Machine-learning estimates, not calculations

## CsCl-type NdZn(110)/hexagonal PdTe(10$\bar{1}$0) interface
ML-r2SCAN+rVV10 results
work of separation (WoS): 1.98 J/m2

## rhombohedral RbDyS$_{2}$(0001)/scheelite-type HfGeO$_{4}$(001) interface
ML-r2SCAN+rVV10 results
work of separation (WoS): 0.28 J/m2